Machine-learning estimates for possibly hypothetical materials (not calculations):

Calculations on Zr2PdAl6 [P-3m1] with ML-PBEsol yield a shear modulus G of 59 GPa.
Calculations on BaSe [Fm-3m] with ML-r2SCAN+rVV10 yield a shear modulus G of 23.5 GPa.
Calculations on Cl6RbU [R-3] with ML-r2SCAN+rVV10 yield a shear modulus G of 7.6 GPa.
With ML-r2SCAN+rVV10, we obtain for La2Sb3Se8Sn7 [C2/m] a shear modulus G of 21.6 GPa.
Calculations on B4C16MgO16W [P-3m1] with ML-r2SCAN+rVV10 yield a shear modulus G of 12.5 GPa.
Calculations on Lu2OZr2 [P-3] with ML-r2SCAN yield a shear modulus G of 50 GPa.
With ML-r2SCAN+rVV10, we obtain for Cr2Te2Se [P63/mmc] a shear modulus G of 24.8 GPa.
With ML-r2SCAN, we obtain for Cu2O4SnZn [C2/m] a shear modulus G of 43.0 GPa.